CuAlF6 in P-1 / ML-r2SCAN+rVV10 / mean electron effective mass 10.4 electron masses
Te3Nb(PO4)6 in P1 / ML-r2SCAN+U / mean electron effective mass 7.3 electron masses
Cs2KPaS4 in P2/m / ML-r2SCAN+rVV10 / mean electron effective mass 6.5 electron masses
Cs12K6Bi5AuCl36 in C2/m / ML-r2SCAN, over all directions / mean electron effective mass 9.5 electron masses